Surrogate-model predictions

compound, theory, remark, result
orthorhombic PbZrO3 (001)/tetragonal AuI (001) stack, ML-r²SCAN+rVV10, -, ideal work of separation (W_sep) 0.36 J m⁻²
fcc Au (100)/orthorhombic NbB (010) stack, ML-r²SCAN+rVV10, -, ideal work of separation (W_sep) 3.74 J m⁻²
cubic TmAu (110)/cubic BaSnO3 (100) stack, ML-r²SCAN+rVV10, this method failed a lab check: work of separation, ideal work of separation (W_sep) 2.92 J m⁻²
fcc Rh (110)/rhombohedral KYS2 (10-14) stack, ML-r²SCAN+rVV10, this method failed a lab check: work of separation, ideal work of separation (W_sep) 1.52 J m⁻²
antiperovskite K3AuO (110)/M'-GdTaO4 (001) stack, ML-r²SCAN+rVV10, -, ideal work of separation (W_sep) 0.5 J m⁻²
monoclinic CuAl (001)/tetragonal Cu2ZnSiTe4 (001) stack, ML-r²SCAN+rVV10, this method failed a lab check: work of separation, ideal work of separation (W_sep) 1.45 J m⁻²
cubic PbTe (110)/rhombohedral RbNdO2 (10-14) stack, ML-r²SCAN+rVV10, -, ideal work of separation (W_sep) 0.52 J m⁻²
cubic RuAl (100)/hexagonal Hf2S (10-12) stack, ML-r²SCAN+rVV10, -, ideal work of separation (W_sep) 5.31 J m⁻²
cubic TaIr3 (110)/cubic Na2S (110) stack, ML-r²SCAN+rVV10, this method failed a lab check: work of separation, ideal work of separation (W_sep) 1.52 J m⁻²
trigonal CaI2 (0001)/tetragonal SrAu2O4 (110) stack, ML-r²SCAN+rVV10, -, ideal work of separation (W_sep) 0.53 J m⁻²
Tl(0001) on ZrO2(100) (polar orthorhombic hafnia structure), ML-r²SCAN+rVV10, this method failed a lab check: a work of adhesion's change between two substrates, separation work 0.5 J m⁻²
FeB-type ZrGe (110)/tetragonal AlGaAs2 (001) [zincblende (100)] stack, ML-r²SCAN+rVV10, this method failed a lab check: work of separation, ideal work of separation (W_sep) 1.47 J m⁻²